Neural-network predictions (not simulated directly):

When Y5Sc15Zn16In16 in R32 is calculated with ML-r²SCAN, the visible light transmittance of a 10 nm film is 22.9 %. We ran ML-r²SCAN on MnFe2CoB4 in Pm and found that its imaginary part of the interband dielectric function at 2 eV is 21.8. When RbLi2CrO4 in I222 is calculated with ML-r2SCAN+U shifted to the HSE06 gap, the Δn(λ → ∞) is 0.0264. When PdSb₃ in Im3̄ is calculated with ML-r2SCAN+rVV10 (remark: probably metallic, and in good metals electrons carry most of the heat), the amorphous limit of the lattice thermal conductivity is 0.508 W/(m·K). We ran ML-r2SCAN+rVV10 on Ag2Bi2O3 in P1 and found that its D_calc is 9.4 g/cm3. When Cu15Ta3Nb2S20 in P213 is calculated with ML-r²SCAN, the zero-point energy (ZPE) is 38.2 meV per atom. We ran ML-r2SCAN+rVV10 shifted to the HSE06 gap on C₆Na₁₂Br₂N₄PtO₂ in P2₁/c and found that its birefringence Δn at 589 nm is 0.30. We ran ML-r2SCAN shifted to the HSE06 gap on Pa₂CaOsO₆ in P2₁/c and found that its real part of the complex refractive index at 589 nm is 2.79. We ran ML-r²SCAN on SnGe₂Si(100) in P4̄m2 (from the bulk band edges) and found that its electron affinity χ is 4.28 eV. We ran ML-r²SCAN on La₂MgPtO₆ in C2/m and found that its average volume per atom is 12.6 Å3/atom. We ran ML-r2SCAN+rVV10 on CuSnP in Cmcm and found that its average volume per atom is 19.8 Å3/atom. When LiMgSc3V2N6 in Imm2 is calculated with ML-r²SCAN, the E(lowest non-FM order) − E(FM) is -84 meV per magnetic atom.